Machine-learning estimates, not calculations

ML-estimated HSE06 predicts that C on N's site next to P on Ga's site in wurtzite GaN has a binding energy (positive if they attract) (C_N(-1) + P_Ga(+2) → C_N–P_Ga(+1)) of 1.74 eV.
surrogate HSE06 gives the Al_Si-V_Si pair in diamond cubic Si in Fd-3m a defect-pair binding energy for Al_Si(-1) + v_Si(0) → Al_Si–v_Si(-1) of 1.2 eV.
ML-HSE06 predicts that a nearest-neighbor pair of a Li_i interstitial and a Sn atom occupying a Hf site in HfO2 in Pca21 has a complex binding energy for total charge -1 of 0.73 eV.
estimated HSE06 gives a nearest-neighbor pair of a C vacancy and Si in place of one C atom in 4H-SiC a E_B (neutral) of 1.21 eV.